Estimates from a network trained on simulations for possibly hypothetical materials (not simulated directly).

Calculations on NiAl(110) on Hf-ended SrHfO3(010) (orthorhombic perovskite structure) with ML-r2SCAN+rVV10 (remark: this method failed a lab check) yield a work of separation of 1.31 J/m². With ML-r2SCAN+rVV10 with HSE06 band edges, we obtain for the ZrSiSe(001)/MgSb2O6(001) contact (remark: this method failed a lab check) an electron barrier of 0.65 eV.